| Compound | Space group | Case | Method | Remark | Result |
|---|---|---|---|---|---|
| orthorhombic Al2Cs12Sb3As3 | Fdd2 | (010) facet, from the bulk band edges | ML-DFT-r2SCAN | - | ionisation energy 1.9 eV |
| BeAl2C2 | P-4m2 | - | ML-DFT-r2SCAN | - | compression modulus 178 GPa |
| ZnSTe (Te content 93.75%)/InAsP (P content 18.75%) heterojunction, coherently strained to (110)-oriented InAs | - | - | ML-HSE06 + SOC | this method failed a lab check | ΔE_v (ZnS0.0625Te0.9375 relative to InAs0.8125P0.1875) -0.1 eV |
| C14H8FeF4N4O4 | P-1 | - | ML-r2SCAN+rVV10 and HSE06 | - | static k value 4.1 |
| amorphous Si44Sr25Ta24Y7 oxide | - | - | ML-DFT-r2SCAN | a learned potential made the glass | predicted band gap (tail states included) 4.1 eV |
| trigonal ScGdRb2S4 | P-3m1 | - | ML-DFT-HSE06 | - | optical dielectric constant 4.7 |
| amorphous Ge2Te94Se4 (at.%) | - | - | ML-r2SCAN+rVV10 | a learned potential made the glass | formation energy per atom 0.1 eV atom⁻¹ |
| cubic Ga3Sc | Pm-3m | (111) facet | ML-DFT-r2SCAN | - | work function Φ 4.3 eV |
| LaCuIn3 | I4mm | (103) surface | ML-DFT-r2SCAN | - | surface energy 0.9 J/m^2 |
| amorphous Si47H33N20 (2.329 g/cm3) | - | - | ML-r2SCAN+rVV10 | a learned potential made the glass | formation energy per atom -0.2 eV atom⁻¹ |
| orthorhombic In2Ba4Se7 | Cmcm | (110) facet, from the bulk band edges | ML-DFT-HSE06 | - | ionisation energy 5.3 eV |
| orthorhombic CrZrP | Pnma | (100) facet | ML-DFT-r2SCAN | - | work function Φ 3.7 eV |
| Cr3Ge/3C-SiC(001) stack | - | - | ML-DFT-r2SCAN | - | areal energy density of the interface 2.6 J/m^2 |
| triclinic Al2FrNa9K2As6 | P1 | - | ML-DFT-r2SCAN | - | G 12 GPa |
| LaMn6Ge6 | Amm2 | - | ML-DFT-r2SCAN | - | ρ(300 K) 118 uOhm cm |
| amorphous (SiO2)0.628(SrO)0.325(Al2O3)0.047 | - | - | an ML model of a learned potential | - | density ρ 3.1 g/cm^3 |